ML-r2SCAN+rVV10 predicts that TiAl(110) on TiSi(001) (remark: this method failed a lab check) has a W_sep of 2.97 J/m^2.